# Predictions of a model fitted to DFT for possibly hypothetical materials

[ML-r2SCAN+rVV10] Sr3BiSe4 in I4/mmm: perceptual lightness L* = 49.6
[ML-r2SCAN] Ir1 Rh3 Sn4 Sr2 in #115: perceptual lightness L* = 78.7
[ML-r2SCAN+rVV10] Au3 Ba2 Mg1 Sb4 in #115: perceptual lightness L* = 72.4
[ML-r2SCAN] Ho1 P2 Rh2 in #129: perceptual lightness L* = 73.4
[ML-r2SCAN] Ge3 Hf1 Ir5 Mg2 Sn8 in #166: perceptual lightness L* = 75.3
[ML-r2SCAN] Al4 Au3 Si2 Y2 in #65: perceptual lightness L* = 73.4
[ML-r2SCAN] Ba3 Ga4 Zr4 in #71: perceptual lightness L* = 75.9
[ML-r2SCAN] ScSnGa4 in Immm: perceptual lightness L* = 87.9
[ML-r2SCAN] Ca2 Ge3 Sn3 Sr1 in #156: perceptual lightness L* = 77.0
[ML-r2SCAN+rVV10] Au5 Ga1 Sb2 Se2 in #139: perceptual lightness L* = 85.0
[ML-r2SCAN] Al2 Au2 Ca1 in #129: perceptual lightness L* = 86.3
[ML-r2SCAN] Ba2 Ga1 Ru1 Sn2 in #99: perceptual lightness L* = 72.0
[ML-r2SCAN] Ca1 Mg1 Sr1 in #107: perceptual lightness L* = 84.4
[ML-r2SCAN] SrCaLa2In2 in I4/mmm: perceptual lightness L* = 79.4
[ML-r2SCAN] B1 Ni4 Pr1 in #191: perceptual lightness L* = 82.0
[ML-r2SCAN] Ni2Bi in Cmcm: perceptual lightness L* = 79.2
[ML-r2SCAN] Zr3V11Si3SbAs3 in Pmn21: perceptual lightness L* = 78.1
[ML-r2SCAN] Co4 Ni3 Pd2 Rh1 Si4 in #156: perceptual lightness L* = 76.5
[ML-r2SCAN] Ca1 Cu1 Ge1 in #198: perceptual lightness L* = 78.1
[ML-r2SCAN] Nb2 Sn1 Ta1 in #123: perceptual lightness L* = 78.7
[ML-r2SCAN] Nd2Zr6Mn8Al22In3 in P4/mbm: perceptual lightness L* = 78.2
[ML-r2SCAN] Cu3 Ga7 Ni4 in #12: perceptual lightness L* = 79.2
[ML-r2SCAN] Ag2 La12 Mg1 Ni4 in #7: perceptual lightness L* = 82.1
[ML-r2SCAN] Ca3 Ga2 Mg6 in #10: perceptual lightness L* = 86.5